These calculated values have been blurred a little, so none is exact

approximate HSE06 predicts that Mn on Ga's site next to a vacancy of Ga in wurtzite GaN has a pair binding energy at total charge -3 of 0.57 eV.

approximate HSE06 gives a complex of C on the Al site and Ge replacing an Al atom in α-Al2O3 (remark: C_Al–Ge_Al(-3) has rearranged away from the named sites; the host may rearrange around C_Al–Ge_Al(-3); the host may rearrange around C_Al(-2)) a binding energy associated with C_Al(-2) + Ge_Al(-1) → C_Al–Ge_Al(-3) of 1.63 eV.

approximate HSE06 predicts that Sc on Hf's site next to Ta on Hf's site in HfO2 (Pca21) (remark: some electrons of Sc_Hf–Ta_Hf(-5) may be the host's own; Sc_Hf–Ta_Hf(-5) may not be converged; some electrons of Ta_Hf(-4) may be the host's own) has a complex binding energy for total charge -5 of -0.24 eV.

approximate HSE06 predicts that Sc in place of one Ti atom paired with Sc at a Ti site in antiferrodistortive SrTiO3 (remark: sensitive to the host's soft mode; the perfect host can distort, which the reference lacks) has a charge-neutral pair binding energy of -0.05 eV.

approximate HSE06 predicts that the C_Si-Ge_Si complex in α-quartz SiO2 has a complex binding energy, C_Si(+1) + Ge_Si(0) → C_Si–Ge_Si(+1) of 0.34 eV.

approximate HSE06 gives Sc on Zr's site next to Si on Zr's site in m-ZrO2 a binding energy for all-neutral constituents of 0.56 eV.

approximate HSE06 gives the nearest-neighbour pair of one Li atom in place of a host Al atom and the Hf_Al substitutional defect in wurtzite AlN a E_B (neutral) of 4.74 eV.

approximate HSE06 predicts that the N_Si-Te_Si pair in diamond cubic Si (Fd-3m) has a binding energy with the Fermi level at the conduction band's bottom of 2.01 eV.

approximate HSE06 predicts that Mg replacing a Hf atom paired with substitutional Ti on the Hf sublattice in Hf0.5Zr0.5O2 in hafnia's polar orthorhombic form, with Hf and Zr in alternate (001) planes (remark: the host may rearrange around Mg_Hf–Ti_Hf(+2); the host may rearrange around Mg_Hf(+1); a lower state of Mg_Hf(+1) may be missing) has a binding energy (positive if they attract) (Mg_Hf(+1) + Ti_Hf(+1) → Mg_Hf–Ti_Hf(+2)) of 0.11 eV.